crystal	theory	remark	conduction-band edge of the second layer above that of the first layer [eV]
KTaO3/Sr0.5Ca0.5Sn0.25Ti0.75O3 on SrZrO3(001)	an ML model of a dielectric-dependent hybrid+SOC	this method failed a lab check	0.07